Surrogate-model predictions for real and hypothetical materials (not simulated directly):

ML-r2SCAN with HSE06 band edges gives Y5Sn3 on ZnS(001) (remark: this method failed a lab check) an n-type barrier height of 0.76 eV.
ML-r2SCAN with HSE06 band edges predicts that α-Ga₂O₃(11-20) contacted by HfGa₃ (remark: this method failed a lab check) has an n-type barrier height of 0.25 eV.
ML-r2SCAN with HSE06 band edges predicts that TaPd3 on H-terminated diamond(001) (remark: this method failed a lab check) has an n-type barrier height of 4.81 eV.
ML-r2SCAN with HSE06 band edges gives TiNi3 on Ga2AsP(001) (remark: this method failed a lab check) an n-type barrier height of 1.02 eV.
ML-r2SCAN with HSE06 band edges gives AlGaN₂(000-1) contacted by Au₂Ga (remark: this method failed a lab check) an n-type barrier height of 2.25 eV.
ML-r2SCAN with HSE06 band edges gives AlSb(001) contacted by Nb₃In (remark: this method failed a lab check) an n-type barrier height of 0.99 eV.
ML-r2SCAN with HSE06 band edges predicts that 6H-SiC(0001) contacted by AuPb₂ (remark: this method failed a lab check) has an n-type barrier height of 1.18 eV.
ML-r2SCAN with HSE06 band edges predicts that La5Si3 on ZnO(000-1) (remark: this method failed a lab check) has an n-type barrier height of -0.09 eV.
ML-r2SCAN with HSE06 band edges predicts that c-BN(110) contacted by La₂Ni₃ (remark: this method failed a lab check) has an n-type barrier height of 2.29 eV.
ML-r2SCAN with HSE06 band edges predicts that O-terminated diamond(111) contacted by Y₅Ge₃ (remark: this method failed a lab check) has an n-type barrier height of 4.11 eV.
ML-r2SCAN with HSE06 band edges gives AlN(000-1) contacted by Co₂Si (remark: this method failed a lab check) an n-type barrier height of 2.87 eV.
ML-r2SCAN with HSE06 band edges predicts that CuAl on β-Ga2O3(001) (remark: this method failed a lab check) has an n-type barrier height of -0.04 eV.
ML-r2SCAN with HSE06 band edges predicts that SiGe(100) contacted by Mo₃Si (remark: this method failed a lab check) has an n-type barrier height of 0.67 eV.
ML-r2SCAN with HSE06 band edges predicts that Y2In on Ga2AsP(110) (remark: this method failed a lab check) has an n-type barrier height of 0.92 eV.
ML-r2SCAN with HSE06 band edges predicts that LaOs2 on β-Ga2O3(-201) (remark: this method failed a lab check) has an n-type barrier height of -0.13 eV.
ML-r2SCAN with HSE06 band edges predicts that O-terminated diamond(110) contacted by AuGa (remark: this method failed a lab check) has an n-type barrier height of 3.67 eV.